Estimated by a model fitted to DFT

According to ML-predicted r2SCAN+rVV10, PtSe<sub>2</sub>(0001)/ZrSi<sub>2</sub>(001) has an interfacial work of separation of 0.84 J m-2. According to ML-predicted r2SCAN+rVV10, NbRh<sub>3</sub>(111)/MnIr(101) has an interfacial work of separation of 5.08 J m-2. According to ML-predicted r2SCAN+rVV10, hexagonal GaN(0001)A/HfS<sub>2</sub>(0001) has an interfacial work of separation of 1.22 J m-2. At the ML-predicted r2SCAN+rVV10 level, Cu<sub>6</sub>Sn<sub>5</sub>(110)/Sr<sub>2</sub>Ge(001) (remark: this method failed a lab check: work of separation) shows an interfacial work of separation of 1.5 J m-2. According to ML-predicted r2SCAN+rVV10, P63/mcm Hf5Si3(10-11) on Pnma Sb2Se3(101) (remark: this method failed a lab check: work of separation) has an interfacial work of separation of 2.29 J m-2. According to ML-predicted r2SCAN+rVV10, Sb(0001)/hexagonal NbN(10-11) has an interfacial work of separation of 2.28 J m-2. According to ML-predicted r2SCAN+rVV10, TaS<sub>2</sub>(0001)/Cu<sub>2</sub>ZnGeTe<sub>4</sub>(100) (remark: this method failed a lab check: work of separation) has an interfacial work of separation of 0.2 J m-2. According to ML-predicted r2SCAN+rVV10, ThGe(100)/Ta<sub>3</sub>B<sub>2</sub>(111) has an interfacial work of separation of 3.17 J m-2. At the ML-predicted r2SCAN+rVV10 level, Re(0001) deposited on PbF<sub>2</sub>(111) (remark: this method failed a lab check: a work of adhesion's change between two substrates) shows an interfacial work of separation of 0.93 J m-2. According to ML-predicted r2SCAN+rVV10, Immm Nb3B4(001) on Pm-3m TmMg(110) has an interfacial work of separation of 3.39 J m-2. According to ML-predicted r2SCAN+rVV10, Nb<sub>3</sub>Sn(111)/YbPd(111) has an interfacial work of separation of 2.96 J m-2. At the ML-predicted r2SCAN+rVV10 level, Li(110)/SrF<sub>2</sub>(111) (remark: this method failed a lab check: work of separation) shows an interfacial work of separation of 0.52 J m-2. According to ML-predicted r2SCAN+rVV10, WP<sub>2</sub>(010)/RuGe(100) (remark: this method failed a lab check: work of separation) has an interfacial work of separation of 2.66 J m-2. According to ML-predicted r2SCAN+rVV10, SrN<sub>6</sub>(011)/Ag<sub>2</sub>SeO<sub>4</sub>(011) has an interfacial work of separation of 0.79 J m-2. At the ML-predicted r2SCAN+rVV10 level, MoC(10-10)/AlB2-type YSi<sub>2</sub>(10-11) shows an interfacial work of separation of 2.76 J m-2. According to ML-predicted r2SCAN+rVV10, TiC(100)/ZnSnSb<sub>2</sub>(100) (remark: this method failed a lab check: work of separation) has an interfacial work of separation of 0.99 J m-2.